{"formula": "amorphous Co45Si25N11O19 at 2.321 g/cm³", "xc": "ML-r2SCAN+rVV10", "remark": "a learned potential made the glass", "elastic modulus (E) [GPa]": 152}